# Learned estimates of DFT results

[ML-r2SCAN+U] TaMoO4 (P2_12_12, orthorhombic): estimated band gap with spin-orbit coupling = 1.73 eV
[ML-DFT-r2SCAN] Y6Zn2In27Ag (P4/mmm, tetragonal): elastic constant (C12) = 41 GPa
[ML-DFT-r2SCAN] Zr9S2 (I4_1/amd, tetragonal), neutral Zr vacancy (VZr), Zr-rich: change of net moment = 0.01 μB
[ML-DFT-r2SCAN] Sc2MgRu3 (Fmmm, orthorhombic): reflectance (550 nm) = 56.0 %